Values estimated by a neural network (not simulated directly):

## Dy2HfO5 (Cmcm)
ML-HSE06 results
crystallographic density Dx: 7.79 g cm⁻³